Estimates from a network trained on simulations for known or invented materials (not first-principles results).

Formula, Space group, Method, Electronic density of states N(E_F) with SO coupling [per eV per atom]
Ba2Mg3AlSn4, P-3m1, ML-r2SCAN, 0.22